# A fitted model's guesses for real and hypothetical materials (not calculations)

## Ge–Te–Se glass (47 at.% Ge, 33 at.% Te and 20 at.% Se)
ML-r2SCAN with HSE06's shift results
remark: a learned potential made the glass; this method failed a lab check
estimated band gap energy by the Tauc method: 0.50 eV